Machine-learning estimates for possibly hypothetical materials.

Formula	Method	Remark	ΔVth [V]
amorphous SiO2/HfO2 gate stack with 75% W–25% Sr oxide dipole layer	ML-r2SCAN	a learned potential made the glass; this method failed a lab check; the HfO2 is largely crystalline	-0.499
amorphous SiO2/HfO2 gate stack with 75% Lu–25% Ga oxide dipole layer	ML-r2SCAN	a learned potential made the glass; this method failed a lab check; the HfO2 is largely crystalline	-0.171
amorphous SiO2/HfO2 interface with 10.9×10¹⁴ tungsten atoms per cm² added as an oxide layer	ML-r2SCAN	a learned potential made the glass; this method failed a lab check; the HfO2 is largely crystalline	-0.222
amorphous SiO2/HfO2 gate stack with 75% Sc–25% La oxide dipole layer	ML-r2SCAN	a learned potential made the glass; this method failed a lab check; the HfO2 is largely crystalline	-0.282